Machine-learning estimates, not calculations

We ran ML-r²SCAN+rVV10 on a bcc Cs(110)/hexagonal LaCu2(0001) junction and found that its interface separation energy is 0.9 J/m^2. We ran ML-r²SCAN+rVV10 on a β-Ta2N(0001)/cubic InSb(100) junction (remark: this method failed a lab check: work of separation) and found that its interface separation energy is 2.7 J/m^2. We ran ML-r²SCAN+rVV10 on an orthorhombic NbB(111)/α-SrTa2O6(100) junction (remark: this method failed a lab check: work of separation) and found that its interface separation energy is 1.5 J/m^2. We ran ML-r²SCAN+rVV10 on an orthorhombic YGe3(010)/cubic AlP(110) junction (remark: this method failed a lab check: work of separation) and found that its interface separation energy is 1.6 J/m^2. When a hexagonal NiAs(10-10)/tetragonal TaMoN(001) junction is calculated with ML-r²SCAN+rVV10, the interface separation energy is 1.3 J/m^2. When Re(0001) on SrMoO4(112) (scheelite structure) is calculated with ML-r²SCAN+rVV10 (remark: this method failed a lab check: a work of adhesion's change between two substrates), the work of interfacial separation per unit area is 0.8 J/m^2. When a hexagonal NbAu2(10-10)/orthorhombic AuSn4(010) junction is calculated with ML-r²SCAN+rVV10, the interface separation energy is 2.7 J/m^2. When a CsCl-type PrHg(111)/cubic ScPt(111) junction is calculated with ML-r²SCAN+rVV10, the interface separation energy is 2.7 J/m^2. We ran ML-r²SCAN+rVV10 on an orthorhombic ScGe2(010)/hexagonal Zr(0001) junction and found that its interface separation energy is 4.2 J/m^2. When an anti-ThCr2Si2-type Gd2BiO2(103)/bcc Mo(110) junction is calculated with ML-r²SCAN+rVV10, the interface separation energy is 2.4 J/m^2. We ran ML-r²SCAN+rVV10 on a cubic Mo3Ga(100)/cubic RuAl(100) junction and found that its interface separation energy is 5.9 J/m^2. When P-3m1 Ag2F(01-11) on I-42m Cu2CdSiTe4(001) is calculated with ML-r²SCAN+rVV10 (remark: this method failed a lab check: work of separation), the interface separation energy is 0.8 J/m^2. When an α-W(100)/rhombohedral AlF3(01-12) junction is calculated with ML-r²SCAN+rVV10 (remark: this method failed a lab check: work of separation), the interface separation energy is 0.9 J/m^2. We ran ML-r²SCAN+rVV10 on a tetragonal Nb3Si2(110)/cubic RuSi(110) junction (remark: this method failed a lab check: work of separation) and found that its interface separation energy is 4.8 J/m^2. We ran ML-r²SCAN+rVV10 on a fcc Cu(111)/fcc Ac(100) junction and found that its interface separation energy is 2.4 J/m^2. When a hexagonal Mg(0001)/monoclinic Nb2O5(100) junction is calculated with ML-r²SCAN+rVV10 (remark: this method failed a lab check: work of separation), the interface separation energy is 1.3 J/m^2.